Machine-learning estimates, not calculations

Q: What does ML-r2SCAN+rVV10 give for tetragonal NbRu(110) grown on rhombohedral NaNO3(0001) (remark: this method failed a lab check: work of separation)?
A: The work of separation is 3.16 J/m².

Q: What does ML-r2SCAN+rVV10 give for rhombohedral NiS(02-21) grown on trigonal Ge3N4(10-10) (remark: this method failed a lab check: work of separation)?
A: The work of separation is 1.37 J/m².

Q: What does ML-r2SCAN+rVV10 give for cubic Cs(110) grown on cubic Ag3PO4(110) (remark: this method failed a lab check: work of separation)?
A: The work of separation is 1.53 J/m².

Q: What does ML-r2SCAN+rVV10 give for cubic KTaO3(110) grown on monoclinic Pb2O3(100)?
A: The work of separation is 0.8 J/m².

Q: What does ML-r2SCAN+rVV10 give for orthorhombic Ni2Si(101) grown on tetragonal TlInTe2(110) (remark: this method failed a lab check: work of separation)?
A: The work of separation is 1.49 J/m².

Task: estimate the ML-r2SCAN+rVV10 result for orthorhombic Co2Si(100) grown on cubic HfN(100).
Answer: work of separation 4.42 J/m²

Task: estimate the ML-r2SCAN+rVV10 result for P42/mnm V8N(100) on I4/mmm SrGa4(112).
Answer: work of separation 3.24 J/m²

Task: estimate the ML-r2SCAN+rVV10 result for tetragonal TiAlN2(110) [rock salt (100)] grown on cubic CaSe(100) (remark: this method failed a lab check: work of separation).
Answer: work of separation 0.61 J/m²

Task: estimate the ML-r2SCAN+rVV10 result for cubic LaTe(100) grown on orthorhombic MoP2(010).
Answer: work of separation 1.84 J/m²

Q: What does ML-r2SCAN+rVV10 give for hexagonal YB2(10-10) grown on cubic YZn(110)?
A: The work of separation is 3.87 J/m².

Task: estimate the ML-r2SCAN+rVV10 result for cubic ScNi2(111) grown on cubic Ni3Ge(111).
Answer: work of separation 4.15 J/m²

Q: What does ML-r2SCAN+rVV10 give for the interface between Cu3Au(111) and V-terminated V3Si(001) (A15 structure) (remark: this method has passed no lab check, and failed one on pairs that react)?
A: The work of separation is 3.73 J/m².

Q: What does ML-r2SCAN+rVV10 give for orthorhombic YGe3(001) grown on hexagonal WC(10-10)?
A: The work of separation is 2.8 J/m².

Task: estimate the ML-r2SCAN+rVV10 result for tetragonal TaRu(101) grown on hexagonal WC(11-20).
Answer: work of separation 4.87 J/m²

Q: What does ML-r2SCAN+rVV10 give for P-62m TaN(10-10) on I41/amd TbPO4(110) (remark: this method failed a lab check: work of separation)?
A: The work of separation is 2.24 J/m².

Task: estimate the ML-r2SCAN+rVV10 result for orthorhombic Y4C5(010) grown on cubic CeO2(111) (remark: this method failed a lab check: work of separation).
Answer: work of separation 2.59 J/m²